Estimated by a model fitted to DFT

surrogate r2SCAN+rVV10 predicts that hexagonal Hf<sub>2</sub>S(0001) on top of cubic Si(111) (remark: this method failed a lab check: work of separation) has an ideal work of separation of 3.65 J/m².
surrogate r2SCAN+rVV10 predicts that tetragonal ZrSiSe(001) on top of tetragonal Hf<sub>2</sub>Si(101) has an ideal work of separation of 1.52 J/m².
surrogate r2SCAN+rVV10 gives Pb(111) on MoB2(10−14) (rhombohedral MoB2 structure) (remark: this method has passed no lab check, and failed one on pairs that react) an ideal work of separation of 1.74 J/m².
surrogate r2SCAN+rVV10 gives rhombohedral NaYS<sub>2</sub>(0001) on top of hexagonal LaBr<sub>3</sub>(10-10) an ideal work of separation of 0.29 J/m².
surrogate r2SCAN+rVV10 gives hexagonal La<sub>10</sub>Si<sub>8</sub>O<sub>3</sub>(10-10) on top of face-centered cubic Th(100) an ideal work of separation of 1.94 J/m².
surrogate r2SCAN+rVV10 predicts that Co(0001) on CaTiO3(001) (orthorhombic perovskite structure) (remark: this method failed a lab check: a work of adhesion's change between two substrates) has an ideal work of separation of 1.22 J/m².
surrogate r2SCAN+rVV10 predicts that orthorhombic perovskite NaMgF<sub>3</sub>(101) on top of orthorhombic ZnAs(100) has an ideal work of separation of 0.41 J/m².
surrogate r2SCAN+rVV10 gives fluorite-type RaF<sub>2</sub>(111) on top of rhombohedral NiTiO<sub>3</sub>(0001) an ideal work of separation of 1.7 J/m².
surrogate r2SCAN+rVV10 gives P-3m1 NiTe2(0001) on R3m GeTe(11-20) (remark: this method failed a lab check: work of separation) an ideal work of separation of 0.42 J/m².
surrogate r2SCAN+rVV10 predicts that rhombohedral RbLuO<sub>2</sub>(10-14) on top of orthorhombic ScAlN<sub>2</sub>(010) [wurtzite (10-10)] has an ideal work of separation of 1.3 J/m².
surrogate r2SCAN+rVV10 predicts that orthorhombic MoP<sub>2</sub>(010) on top of tetragonal TaO<sub>2</sub>(101) has an ideal work of separation of 2.09 J/m².
surrogate r2SCAN+rVV10 gives α-Ti<sub>3</sub>AlC<sub>2</sub>(0001) on top of orthorhombic KCuO<sub>2</sub>(110) (remark: this method failed a lab check: work of separation) an ideal work of separation of 6.45 J/m².